Crystal; Functional; Remark; Result
junction between InAlP (In fraction 0.25) and HgS (substrate: GaAs(110)); ML-HSE06 with spin–orbit coupling; this method failed a lab check; valence-band edge of In0.25Al0.75P above that of HgS -0.27 eV
In0.25Ga0.75As0.125P0.875/In0.5Al0.5P on InP(001); ML-HSE06 with spin–orbit coupling; this method failed a lab check; valence-band edge of In0.25Ga0.75As0.125P0.875 above that of In0.5Al0.5P 0.44 eV
junction between Si0.46875Ge0.5Sn0.03125 and SiGe (Ge fraction 0.6875) (substrate: Si(001)); ML-HSE06 with spin–orbit coupling; this method failed a lab check; valence-band edge of Si0.46875Ge0.5Sn0.03125 above that of Si0.3125Ge0.6875 -0.09 eV
Al0.5625Ga0.4375As/Cd0.4375Mg0.5625S0.8125Se0.1875 on GaAs(001); ML-HSE06 with spin–orbit coupling; this method failed a lab check; valence-band edge of Al0.5625Ga0.4375As above that of Cd0.4375Mg0.5625S0.8125Se0.1875 1.57 eV